# A fitted model's guesses (not first-principles results)

Within ML-r2SCAN, Sn3Y7Ga4 in C2/m is found to have an interband ε2 (0.5 eV) of 43.7.